## S78Ga22 glass
an ML model of a learned potential results
density: 2.55 g/cm3

## SrO3 [Aea2], Rb_Sr center
an ML model of the study of a defect (r2SCAN, against HSE06's band edges, with one trapped carrier's self-interaction removed) results
remark: further charges may be stable
mid-gap defect formation energy in the most favourable chemical-potential limit: -0.40 eV

## ScTaO3 [C2/m]
ML-HSE06 results
optical permittivity ε_opt: 6.54

## La3Y9HfNi3 [Pnma]
ML-r²SCAN results
rigidity modulus: 20.8 GPa

## BaZr(IO3)6 [P-1]
ML-r²SCAN results
m_e*: 1.96 m_0

## Cs2Te3 [Cmc2_1], F_Te center
ML-DD-RSH-CAM results
remark: further charges may be stable
ε(+1/0) − E_v: 0.65 eV

## V5CuSi2 (213) [I4/mcm]
ML-GGA-PBEsol results
work function Φ: 4.30 eV

## Fe5Ga2Ge [I4/mmm]
ML-r²SCAN results
ω_p: 3.56 eV

## Ru5Al4Sn [P4/mmm]
ML-r²SCAN results
ω_p: 6.58 eV

## TlAuF4 [P2_1/m]
ML-r2SCAN+U, with HSE06's ε∞ results
static dielectric constant ε_0: 8.8

## Ti8Sn14PtSe40O6 [P1], Sn vacancy
ML-HSE06 results
remark: further charges may be stable
ε(0/-1) − E_v: 0.75 eV

## BaLa2SiO3N2 [P4/mbm], diffusion of interstitial La, ion charge: 2, path: the easiest
ML-r2SCAN+rVV10 on a learned potential's paths results
activation barrier for hopping: 0.92 eV

## RbTlPt2Se6 [Cc]
ML-HSEsol results
optical permittivity ε_opt: 10.0

## Ba5Si7Pd2Ru6 [Cmmm]
ML-r²SCAN results
intrinsic resistivity at 300 K: 42.9 μΩ·cm

## Na6HfO5 [I4mm], paired Na-on-Hf and Hf-on-Na antisites, charge: 0
ML-r²SCAN results
energy required to interchange two atoms on nearby lattice sites: 1.81 eV

## HgZnBiBr [Pmma]
ML-HSE06+D3 results
formation enthalpy: -0.24 eV atom⁻¹

## La3Ga2N3 [P2/m], neutral N vacancy, N-rich
ML-r²SCAN results
formation energy: 2.08 eV

## RbPbInTe3 [Cmcm], In diffusion via vacancies, ion charge: 2, path: the easiest
ML-r2SCAN+rVV10 on a learned potential's paths results
activation barrier for hopping: 0.95 eV

## Sc5Nb2Al2Ge4B2C2 [P2/m]
ML-r²SCAN results
remark: without LO-TO splitting
ω_max(Γ): 900 1/cm

## rock salt-type TaC(001) covered by K(110)
ML-r2SCAN+rVV10 results
remark: this method failed a lab check
work of separation: 0.66 J/m^2

## Si0.78B0.22O0.81N0.72 glass
ML-r2SCAN+rVV10 results
remark: a learned potential made the glass
formation energy per atom: -1.90 eV atom⁻¹

## SnMoO4(TeO3) [P1], (12-1)-oriented surface
ML-RPBE results
E_ad of S using RPBE: 0.95 eV

## Pt(111) on top of BaAu2O4(110)
ML-r2SCAN+rVV10 with HSE06 band edges results
remark: this method failed a lab check
Schottky barrier Φ_n: 1.40 eV

## Zn2Si2AsP3 [C2], Al_Si center
ML-HSE06 results
remark: further charges may be stable
ε(0/-1) − E_v: 0.02 eV